Machine-learning estimates, not calculations

Crystal & Symmetry & System & Method & Result \\
\hline
bixbyite indium oxide & - & Y_In-Sn_In associate & ML-HSE06 & association energy for Sn_In^+1 + Y_In^0 → (Sn_In–Y_In)^+1 (positive = bound) 0.02 eV \\
zincblende gallium phosphide & F-43m & Cu_i-Zn_Ga associate & ML-estimated HSE06 & association energy for Zn_Ga^-1 + Cu_i^+1 → (Zn_Ga–Cu_i)^0 (positive = bound) 0.62 eV \\
c-silicon & - & Na_i-Te_Si associate & ML-predicted HSE06 & association energy for Te_Si^0 + Na_i^+1 → (Te_Si–Na_i)^+1 (positive = bound) 0.41 eV \\
wurtzite ZnO & P63mc & interstitial Co next to interstitial Na & ML-HSE06 & association energy for Fermi level at the valence band maximum (positive = bound) -1.08 eV \\
2H-WS2 & P63/mmc & Mg on W's site next to interstitial Co & ML-predicted HSE06 & association energy for Mg_W^-3 + Co_i^+1 → (Mg_W–Co_i)^-2 (positive = bound) 1.75 eV \\
wurtzite gallium nitride & P6_3mc & Zr_Ga-Hf_Ga associate & estimated HSE06 & association energy for Hf_Ga^+1 + Zr_Ga^+1 → (Hf_Ga–Zr_Ga)^+2 (positive = bound) -0.38 eV \\
4H-silicon carbide & - & O_Si-In_Si associate & ML-HSE06 & association energy for In_Si^-1 + O_Si^0 → (In_Si–O_Si)^-1 (positive = bound) 0.62 eV \\
argutite (germanium dioxide) & - & P_O-Mg_Ge associate & estimated HSE06 & association energy for Mg_Ge^-2 + P_O^-1 → (Mg_Ge–P_O)^-3 (positive = bound) -1.12 eV \\
HfSiO4 & I41/amd & Fe on Hf's site next to Ta on Si's site & surrogate HSE06 & association energy for Fe_Hf^-2 + Ta_Si^0 → (Fe_Hf–Ta_Si)^-2 (positive = bound) 0.81 eV \\
zinc-blende InP & F-43m & Ag on In's site next to C on P's site & estimated HSE06 & association energy for Fermi level at the valence band maximum (positive = bound) 0.4 eV \\
rhombohedral LaAlO3 & R-3c & Ti on La's site next to a vacancy of La & ML-predicted HSE06 & association energy for Ti_La^+1 + Va_La^+1 → (Ti_La–Va_La)^+2 (positive = bound) 0.52 eV \\
wurtzite aluminum nitride & - & Sc_Al-Mo_Al associate & ML-HSE06 & association energy for neutral pair from neutral constituents (positive = bound) 0.18 eV \\
HZO & Pc & La_Zr-C_Hf associate, alloy with ordered site occupancy & ML-HSE06 & association energy for C_Hf^+1 + La_Zr^0 → (C_Hf–La_Zr)^+1 (positive = bound) 1.31 eV \\
monoclinic HfO2 & P21/c & As on O's site next to Cd on Hf's site & ML-HSE06 & association energy for Fermi level at the conduction band minimum (positive = bound) -0.08 eV \\
zinc-blende GaAs & F-43m & Ta on Ga's site next to a vacancy of Ga & ML-estimated HSE06 & association energy for Fermi level at the valence band maximum (positive = bound) 0.63 eV \\
cubic BAs & F-43m & Ag on B's site next to Ta on B's site & ML-estimated HSE06 & association energy for Fermi level at the valence band maximum (positive = bound) 0.19 eV \\